Provenance: each value below was estimated by a machine-learned model emulating the named method, and none was calculated or measured. Some random noise has been added.

The ML-estimated r²SCAN+rVV10 separation energy per unit area (after relaxation, impurity kept on the side that minimizes the energy) for a layer of Ag(001) on a substrate of Ta2B(101) with carbon at 9.2 atoms per nm² sandwiched between them (remark: this method has passed no lab check, and failed one on pairs that react) is 1.7 J/m^2.
For the relaxed adhesion energy (work per area to split the interface, minimized over which surface keeps the impurity) for the RuAl(110)/ReB2(11-20) boundary decorated with 6.7 atoms of chlorine per square nanometre (remark: this method has passed no lab check, and failed one on pairs that react), the ML-estimated r²SCAN+rVV10 value is 0.8 J/m^2.
The work of adhesion (energy per area to part the interface into relaxed surfaces, leaving the impurity where the energy is lower) for ZrC(001) coated with Sr(001), with zirconium at an areal density of 11.8 nm^-2 at the boundary (remark: not checked against measurements), according to ML-estimated r²SCAN, is about 1.5 J/m^2.
We report the ML-estimated r²SCAN+rVV10 relaxed film-substrate work of separation for the Ir(111)/ZnTiO3(0001) boundary decorated with manganese at 6.8 atoms per nm² (remark: this method failed a lab check: a work of adhesion's change between two substrates) as 3.0 J/m^2.
At the ML-estimated r²SCAN level, the work of separation after relaxation for a film of Bi(0001) on MoO2(-101) with 13.3 fluorine atoms per square nanometre at the interface (remark: not checked against measurements) is 0.68 J/m^2.
Entry for the Cu(001)/V-terminated V2AlC(0001) boundary decorated with sulfur at 11.9 atoms per nm² (remark: this method has passed no lab check, and failed one on pairs that react): ML-estimated r²SCAN+rVV10 relaxed film-substrate work of separation = 1.6 J/m^2.
Property: interfacial work of separation (both surfaces relaxed, impurity retained by the one that binds it more strongly); system: Ag(111) bonded to MoB2(01-12) with a sheet density of 1.4e15 oxygen atoms per cm² in between (remark: not checked against measurements); ML-estimated r²SCAN value: 1.0 J/m^2.
Turning to a film of Cr(110) on VSi-terminated V3Si(001) with 2/3 ML of hydrogen at the interface (remark: not checked against measurements), the ML-estimated r²SCAN relaxed work of separation amounts to about 3.7 J/m^2.
Density functional theory with ML-estimated r²SCAN+rVV10 puts the separation energy per unit area (after relaxation, impurity kept on the side that minimizes the energy) for the NiAl(110)/ThO2(111) boundary decorated with 5.3 atoms/nm² of magnesium (remark: this method failed a lab check: a work of adhesion's change between two substrates) at about 1.12 J/m^2.
At the ML-estimated r²SCAN level, the relaxed separation work for the Ag(001)/Ti-terminated Ti5Si3(0001) stack with nitrogen at a dose of 8.4e14 cm^-2 between the layers (remark: not checked against measurements) is 0.6 J/m^2.
With exchange and correlation described by ML-estimated r²SCAN, the work of separation after relaxation for the Co(0001)/tetragonal zirconia-structured HfO2(001) stack with nitrogen impurities at 9.4e14 cm⁻² between the layers (remark: not checked against measurements) is 0.5 J/m^2.
According to ML-estimated r²SCAN+rVV10, the impurity-modified work of separation for TiN(001) on zinc blende-structured SiC(110) with 2.8e14 atoms/cm² of sulfur between them (remark: this method failed its lab check) equals 0.88 J/m^2.
The short answer is that the ML-estimated r²SCAN+rVV10 work of separation (relaxed, with the impurity staying on whichever surface gives the lower energy) for an interface holding titanium at a coverage of 0.54 ML between Os(0001) and CaF2(111) (remark: this method failed a lab check: a work of adhesion's change between two substrates) is 1.7 J/m^2.
If you need the work of separation for Ta-terminated TaB2(0001) coated with Pb(001), with 5.1e14 atoms/cm² of manganese at the boundary (remark: not checked against measurements), ML-estimated r²SCAN gives 2.5 J/m^2.
